Sc<sub>8</sub>Rh<sub>2</sub>Sb<sub>3</sub> in Cmmm, orthorhombic by ML-r²SCAN → predicted band-gap energy 0.00 eV
SrMg<sub>6</sub>Be<sub>13</sub>ZnIn in P4/mmm, tetragonal by ML-r²SCAN → bulk elastic modulus 68 GPa
ScIn<sub>3</sub> in contact with Si(001) by ML-r²SCAN → specific interfacial energy 0.73 J m⁻²
V7Cu5Ni7Ag2Rh14 in Pbam by ML-PBEsol → shear modulus μ 101 GPa
melt-quenched amorphous Si<sub>0.95</sub>Ca<sub>0.05</sub>O<sub>x</sub>N<sub>y</sub> (N/(N+O) = 0.26) by ML-r2SCAN+rVV10 (remark: a learned potential made the glass) → ρ 2.51 g/cm³
HfTa<sub>3</sub>GaN<sub>3</sub> in P-1, triclinic, (011) surface by ML-r²SCAN → energy of fluorine adsorption with the regularized-restored SCAN (r²SCAN) functional -2.25 eV
amorphous Ge25Si6S69 by an ML model of a learned potential → ρ 2.17 g/cm³
SiO<sub>2</sub> in I-42d, tetragonal, (102) surface by ML-RPBE → E<sub>ads</sub> of CH<sub>3</sub> (RPBE) 0.72 eV
KLiCe<sub>2</sub>O<sub>5</sub> in I4/mcm, tetragonal, (102) surface by ML-r²SCAN → VBM depth below vacuum 4.65 eV
K2TiF6 in C2/c, (101) surface by ML-r2SCAN+rVV10 → specific surface energy 0.33 J m⁻²
Sr3MnO4 in P1 by ML-r²SCAN → ε<sub>s</sub> 17.2
Zn0.4375Cd0.5625Se/In0.875Ga0.125As0.6875P0.3125 on Al0.25Ga0.75P(110) by ML-HSE06 with spin–orbit coupling (remark: this method failed a lab check) → band offset CBM(In<sub>0.875</sub>Ga<sub>0.125</sub>As<sub>0.6875</sub>P<sub>0.3125</sub>) − CBM(Zn<sub>0.4375</sub>Cd<sub>0.5625</sub>Se) -0.14 eV
Sc<sub>4</sub>V<sub>2</sub>CrGa in R-3m, rhombohedral by ML-r²SCAN → intraband plasma frequency 2.01 eV
Ba(OH)Br in Pnma, N on O's site by ML-r2SCAN with HSE06 band edges (remark: further charges may be stable) → (0/-1) defect level above the top of the valence band 3.27 eV
NiPd2Cu in Fm-3m, (331) surface by ML-r²SCAN → electron work function 4.71 eV
LiCd<sub>2</sub>GaS<sub>4</sub> in Pmn2<sub>1</sub>, orthorhombic by ML-r²SCAN → hole effective mass 1.22 m_0